According to ML-r2SCAN+rVV10, BaF₂(111) grown on MgWO₄(010) has a shortest distance across of 2.0 Å.
At the ML-r2SCAN+rVV10 level, P-3m1 La2O2Se(0001) on P42/mnm MgV2O6(100) shows a shortest distance across of 2.0 Å.
According to ML-r2SCAN+rVV10, R-3c RhF3(0001) on P-3m1 HfSe2(0001) has a shortest distance across of 2.4 Å.
According to ML-r2SCAN+rVV10, Ti₂N(210) grown on hexagonal BN(0001) has a shortest distance across of 2.2 Å.
At the ML-r2SCAN+rVV10 level, SrF₂(110) grown on YNi₂(111) shows a shortest distance across of 2.1 Å.
At the ML-r2SCAN+rVV10 level, PbSe(100) grown on MnO₂(101) shows a shortest distance across of 2.4 Å.
At the ML-r2SCAN+rVV10 level, Cu(100) grown on Cd₂GeAs₄(001) shows a shortest distance across of 2.4 Å.
According to ML-r2SCAN+rVV10, AlP(110) grown on Gd₂O₃(110) has a shortest distance across of 1.8 Å.
At the ML-r2SCAN+rVV10 level, LaCu₂(0001) grown on Bi₂Se₃(0001) shows a shortest distance across of 2.6 Å.
At the ML-r2SCAN+rVV10 level, Cu₂GeTe₃(121) grown on K₂SiF₆(111) shows a shortest distance across of 3.3 Å.
According to ML-r2SCAN+rVV10, hexagonal Co(0001) grown on Sb₂Te₃(0001) has a shortest distance across of 2.6 Å.
According to ML-r2SCAN+rVV10, Li₂AgSb(110) grown on Ni₃N(0001) has a shortest distance across of 2.4 Å.
At the ML-r2SCAN+rVV10 level, Mg₃NF₃(100) grown on hexagonal GaN(112̄0) shows a shortest distance across of 2.0 Å.
According to ML-r2SCAN+rVV10, Fm-3m Na2O(111) on Cmc21 Al4CO4(110) has a shortest distance across of 1.7 Å.
According to ML-r2SCAN+rVV10, F-43m BAs(110) on Fm-3m Mg2Sn(110) has a shortest distance across of 2.3 Å.
At the ML-r2SCAN+rVV10 level, monoclinic MoO₂(101̄) grown on Ca₅P₃O₁₂F(0001) shows a shortest distance across of 2.1 Å.